## interface of Cd0.6875Zn0.3125Se with Al0.9375In0.0625As, strained to InP (001)
ML-HSE06+SOC results
remark: this method failed a lab check
conduction band discontinuity ΔEc (positive if higher in the second layer): 0.68 eV

## RbMg4Sb3 in P4/mmm, no. 123
ML-r2SCAN meta-GGA results
shear modulus: 14.4 GPa

## Ti3Ga in contact with CdZnTe2(110)
ML-r2SCAN with HSE06 band edges results
remark: this method failed a lab check
n-type Schottky barrier height: 0.37 eV

## film of Co(0001) on LaScO3(010)
ML-r2SCAN+rVV10 with HSE06 band edges results
n-type Schottky barrier height: 3.00 eV